A fitted model's guesses for real and hypothetical materials (not calculations):

Formula; Symmetry; Method; Remark; Maximum local spin magnetic moment μ_spin within a sphere [Bohr magnetons]
HfW2Ni9; P4/mmm, No. 123; ML-r2SCAN; -; 0.45
TaFeSn2; I4mm, No. 107; ML-r2SCAN; -; 2.16
Ho2Cu(SO4)2(TeO3)2; P-1; ML-r2SCAN; 4f moments left out; 0.69
V6CrZn; Amm2, No. 38; ML-r2SCAN; -; 1.55
Co3OF5; Pmn21; ML-r2SCAN+U+rVV10; -; 2.81
Fe(GaF4)2; C2/m; ML-r2SCAN+U+rVV10; -; 3.46
B5H4CuO4; P4_12_12, No. 92; ML-r2SCAN+rVV10; -; 0.68
MoIr5; Cmmm, No. 65; ML-r2SCAN; -; 0.41
Mn2ZnNi; P4mm, No. 99; ML-r2SCAN; -; 3.71
Gd2Co3Si5; Ibam, No. 72; ML-r2SCAN; -; 7.09
Li3Nb3V9Cr12Ga7; Cmmm, No. 65; ML-r2SCAN; -; 2.54
Mo2Co3Rh3; Pm, No. 6; ML-r2SCAN; -; 1.64
BaCu4TiO(AsO4)4; P42_12, No. 90; ML-r2SCAN+U; -; 0.74
Hf6CuGe54; P6_3/m, No. 176; ML-r2SCAN; -; 0.30
Sr2Ni2In; Immm, No. 71; ML-r2SCAN; -; 0.28
CrSnO(BO3); Pnma, No. 62; ML-r2SCAN+U; -; 2.48
ULa2Ge2; I4/mmm, No. 139; ML-r2SCAN; -; 2.46
TiCo6Zn5; P2/m, No. 10; ML-r2SCAN; -; 1.55
Ti4CrFe4Cu2BiIr4; P-4m2, No. 115; ML-r2SCAN; -; 2.82
CuMg6CoO8; P4/mmm, No. 123; ML-r2SCAN+U; -; 2.47
Nb8IrSn2; Immm, No. 71; ML-r2SCAN; -; 0.31
As5V2O12; C2, No. 5; ML-r2SCAN+U; -; 1.11
FeCoPtGe; F-43m, No. 216; ML-r2SCAN; -; 3.13
Ge3Cr; R-3m, No. 166; ML-r2SCAN; -; 2.50